Surrogate-model predictions

## zinc-blende GaAs [F-43m], W on Ga's site next to Zr on Ga's site
surrogate HSE06 results
E_bind (W_Ga (q = +2) + Zr_Ga (q = +1) -> (W_Ga-Zr_Ga) (q = +3), energy released on pairing): -0.48 eV